Neural-network predictions for materials that may not exist (not calculations).

* Pb₁₅Ti₁₃Mg₅O₁₅ (#6), V_O× defect, oxygen chemical potential at its upper limit: ML-DFT (r2SCAN) defect formation enthalpy ΔH_f 5.76 eV